# Learned estimates of DFT results (not simulated directly)

- (001) InCu$_3$O$_6$ surface in Cmmm, from the bulk band edges: ML-DFT (r2SCAN) valence band maximum below the vacuum level 6.59 eV
- LaTe(100)/SiO$_2$(001) [I$\bar{4}$2d] interface: ML-r²SCAN+rVV10 with HSE06 band edges (remark: this method failed a lab check) electron Schottky barrier 2.45 eV
- K6MgCl8 in Cmce: ML-hybrid DFT (HSE06) predicted band gap 6.29 eV
- Zr in P6/mmm, single aluminum impurity atom: ML-DFT (r2SCAN) solution energy relative to the elemental solute -0.75 eV
- PtW deposited on a-ZrO$_2$: ML-DFT (r2SCAN) (remark: a learned potential made the glass) ideal work of separation with unrelaxed surfaces 2.49 J/m2
- AgKCsP in P2$_1$/m: ML-hybrid DFT (HSE06) ε$_∞$ 5.83
- (102) WNbNaRb$_4$O$_4$F$_8$ surface in P2$_1$/m: ML-r²SCAN+rVV10 specific surface energy 0.40 J/m2
- WSeS in P-3m1: ML-r²SCAN+D4 ΔH$_f$ -0.75 eV per atom
- C$_6$H$_6$O$_4$ in P2$_1$/m, ruthenium on the hydrogen site: ML-r²SCAN with HSE06 band edges (remark: further charges may be stable) (0/−) acceptor level above the valence band 3.49 eV
- B$_5$Te$_2$P$_3$Se in Cm: ML-hybrid DFT (HSE06) ΔH$_f$ -0.15 eV per atom
- Ge/Si0.96875Sn0.03125 on InP(001): ML-HSE06 with spin–orbit coupling (remark: this method failed a lab check) valence-band offset (first layer minus the second layer) 0.50 eV
- Ba10P4Se2SO in P3: ML-DFT (r2SCAN) ε$_∞$ 6.21
- Mg6Ga2Sn in P42/mnm: ML-DFT (r2SCAN) predicted band gap 0.00 eV
- (101) Be$_2$SiS$_4$ surface in I$\bar{4}$2m: ML-r²SCAN+rVV10 valence band maximum below the vacuum level 6.71 eV
- Ge6SbTe4P3 in P1: ML-DFT (r2SCAN) predicted band gap 0.25 eV
- Rh7Sn3 in C2/m, neutral Rh vacancy, Rh-rich: ML-DFT (r2SCAN) E$_{form}$ 0.69 eV
- Al$_3$Co$_9$Si$_4$ in Pm$\bar{3}$m: ML-DFT (r2SCAN) shear modulus G 119 GPa
- Ti$_8$C$_7$ in Fm$\bar{3}$m: ML-DFT (r2SCAN) predicted band gap 0.00 eV
- amorphous Hf$_{16.7}$La$_{12}$Ti$_{7.6}$O$_{57.2}$N$_{6.4}$: ML-r²SCAN+rVV10 (remark: a learned potential made the glass) formation energy relative to the pure elements -3.48 eV per atom
- TiAl$_3$(101)/CaMg$_2$Sb$_2$(0001) interface: ML-r²SCAN+rVV10 with HSE06 band edges (remark: this method failed a lab check) electron Schottky barrier 0.48 eV
- Hf7Ti2Ga14GeO40 in Cmmm: ML-DFT (r2SCAN) r2SCAN high-frequency relative permittivity 4.49
- Sc$_2$Cu$_2$Be$_3$P$_4$ in P$\bar{3}$m1: ML-r²SCAN+rVV10 predicted band gap 0.00 eV
- (112) Nb$_{11}$Gd$_3$ surface in Immm: ML-DFT (r2SCAN) specific surface energy 1.78 J/m2
- amorphous hafnium aluminum zirconium oxide (Hf$_{0.53}$Al$_{0.36}$Zr$_{0.11}$O$_{1.82}$): ML-r²SCAN with HSE06's shift (remark: a learned potential made the glass; this method failed a lab check) predicted optical gap E$_{opt}$ from Tauc extrapolation 5.51 eV
- CuTi$_4$GeC$_2$ in P$\bar{6}$m2: ML-DFT (r2SCAN) bulk modulus B 161 GPa
- AgCoAc$_2$C in P4/mmm: ML-DFT (r2SCAN) shear modulus G 35.4 GPa
- amorphous Si53Ti34Bi13 oxide: ML-r²SCAN with HSE06's shift (remark: a learned potential made the glass; this method failed a lab check) predicted optical gap E$_{opt}$ from Tauc extrapolation 4.39 eV
- (1$\bar{2}$0) Mo$_2$YKO$_8$ surface in C2/c: ML-DFT (r2SCAN) valence band maximum below the vacuum level 7.33 eV
- amorphous Se-Te-P (26 at.% Te and 18 at.% P, balance Se): ML-r²SCAN with HSE06's shift (remark: a learned potential made the glass; this method failed a lab check) predicted optical gap E$_{opt}$ from Tauc extrapolation 1.08 eV
- CaLiSiSe$_3$ in Cc, silicon-on-calcium antisite defect: ML-hybrid DFT (HSE06) (remark: further charges may be stable) (+/0) donor level above the valence band 0.94 eV
- InGeAsSe in R3m, temperature: 300: ML-r²SCAN+rVV10 lattice contribution to the thermal conductivity at 300 K (directional average, single isotope per element, r2SCAN + BTE) 13.4 W/mK
- amorphous tantalum indium aluminum oxide (Ta$_{0.42}$In$_{0.36}$Al$_{0.22}$O$_{1.92}$): ML-r²SCAN+rVV10 (remark: a learned potential made the glass) mass density (ρ) 6.84 g/cm³